# Values estimated by a neural network for materials that may not exist

With ML-DFT (r2SCAN), we obtain for the Sr4PtO6(11-20) surface (R-3c, rhombohedral) an ionization potential (IP) of 3.17 eV.

Calculations on the (010) surface of K2AgGaF6 (Cc) with ML-DFT (r2SCAN) yield an ionization potential (IP) of 6.13 eV.